These calculated values have been blurred a little, so none is exact

Q: What does approximate HSE06 give for the nearest-neighbour configuration of an interstitial Cu atom and the La-on-Hf substitution in monoclinic HfO2 (remark: the host may rearrange around La_Hf(+2))?
A: The binding energy (Fermi level at the host's own trapped hole's level) is 0.35 eV.

Task: estimate the approximate HSE06 result for the first-neighbour pair formed by Ga occupying one Hf site and Mg substituting for Hf in HfZrO4 (Pc) (an ordered alloy) (remark: some electrons of Ga_Hf–Mg_Hf(-5) may be the host's own; Ga_Hf–Mg_Hf(-5) may not be converged; the host may rearrange around Ga_Hf–Mg_Hf(-5); some electrons of Ga_Hf(-3) may be the host's own; the host may rearrange around Ga_Hf(-3)).
Answer: pair binding energy (Ga_Hf(-3) + Mg_Hf(-2) → Ga_Hf–Mg_Hf(-5)) -0.36 eV

Task: estimate the approximate HSE06 result for the C-on-N substitution next to one S atom in place of a host N atom in w-AlN.
Answer: pair binding energy (C_N(+1) + S_N(+1) → C_N–S_N(+2)) -0.14 eV